Machine-learning estimates, not calculations

cubic magnesium selenide (100) covered by cubic CoGa(110) | ML-predicted r²SCAN+rVV10 (remark: this method failed a lab check: work of separation) | work of separation per unit area 0.71 J m-2
Im-3m Nb(111) on Pnnm InS(101) | ML-predicted r²SCAN+rVV10 (remark: this method failed a lab check: work of separation) | work of separation per unit area 3.09 J m-2
body-centered cubic vanadium(111) covered by fcc copper(110) | ML-predicted r²SCAN+rVV10 | work of separation per unit area 4.37 J m-2
D03-ordered triiron aluminide (100) covered by cubic ZrMo2(100) | ML-predicted r²SCAN+rVV10 | work of separation per unit area 4.49 J m-2
trigonal SrGeTeO6(11-20) covered by Co2Si-type dinickel germanide (101) | ML-predicted r²SCAN+rVV10 (remark: this method failed a lab check: work of separation) | work of separation per unit area 1.73 J m-2
tetragonal copper aluminum disulfide (110) covered by CrB-type nickel monoboride (111) | ML-predicted r²SCAN+rVV10 (remark: this method failed a lab check: work of separation) | work of separation per unit area 1.03 J m-2
cubic gallium arsenide (110) covered by tetragonal tungsten monoboride (001) | ML-predicted r²SCAN+rVV10 (remark: this method failed a lab check: work of separation) | work of separation per unit area 1.56 J m-2
cubic magnesium germanide (110) covered by orthorhombic titanium monosilicide (110) | ML-predicted r²SCAN+rVV10 (remark: this method failed a lab check: work of separation) | work of separation per unit area 1.62 J m-2
tetragonal lithium hydroxide (001) covered by tetragonal Si3Ge(110) [diamond structure (100)] | ML-predicted r²SCAN+rVV10 | work of separation per unit area 0.2 J m-2
MgCu2-type YPt2(110) covered by ε-Cu15Si4(110) | ML-predicted r²SCAN+rVV10 | work of separation per unit area 3.25 J m-2
tetragonal boron arsenate (100) covered by hexagonal titanium diboride (10-12) | ML-predicted r²SCAN+rVV10 (remark: this method failed a lab check: work of separation) | work of separation per unit area 3.01 J m-2
P213 CoSi(100) on P3121 Te(10-10) | ML-predicted r²SCAN+rVV10 (remark: this method failed a lab check: work of separation) | work of separation per unit area 1.32 J m-2
P42/mnm V8N(110) on Fdd2 Ba3P4(110) | ML-predicted r²SCAN+rVV10 (remark: this method failed a lab check: work of separation) | work of separation per unit area 2.77 J m-2
B1 neodymium antimonide (100) covered by tetragonal titanium diantimonide (101) | ML-predicted r²SCAN+rVV10 | work of separation per unit area 1.13 J m-2
P63/mmc Ru(0001) on Pm-3m ScF3(110) | ML-predicted r²SCAN+rVV10 (remark: this method failed a lab check: work of separation) | work of separation per unit area 0.51 J m-2
MgCu2-type ZrW2(100) covered by B2 TmTl(100) | ML-predicted r²SCAN+rVV10 | work of separation per unit area 3.63 J m-2